compound; symmetry; system; method; remark; result
amorphous S₈₃Ga₁₇; -; -; ML-r²SCAN+rVV10; a learned potential made the glass; formation energy per atom -0.18 eV/atom
In0.25Al0.25Ga0.5As/In0.6875Al0.25Ga0.0625As on In0.5Ga0.5As(110); -; -; ML-HSE06 + spin-orbit coupling; this method failed a lab check; conduction band offset ΔEc (positive if lower in In₀.₂₅Al₀.₂₅Ga₀.₅As) -0.03 eV
Mo-terminated Mo₃Si(110) covered by Fe(110); -; -; ML-r²SCAN+rVV10; this method failed a lab check; interfacial work of separation 4.56 J m⁻²
Mg₄Ba₈Te₄S₃O₂₁; I4/m, No. 87; V_O defect, in the growth environment that most promotes this defect; ML-r²SCAN with HSE06 band edges; further charges may be stable; ΔHf (EF = E_VBM + Eg/2) 1.58 eV
NaTaO₃/NaSbO₃ heterostructure on LaAlO₃(001); -; -; an ML model of a dielectric-dependent hybrid + spin-orbit coupling; this method failed a lab check; valence band offset ΔEv (positive if lower in NaSbO₃) 0.60 eV
Na2La2AlN2O10; I4/mmm; -; ML-r2SCAN meta-GGA; -; estimated electronic band gap 0.00 eV
NiLaC₂(100) slab; Amm2, No. 38; -; ML-RPBE; -; RPBE adsorption energy of C 2.57 eV
LaGaO₃(120) covered by Ru(0001); -; -; ML-r²SCAN+rVV10; this method failed a lab check; interfacial work of separation 1.67 J m⁻²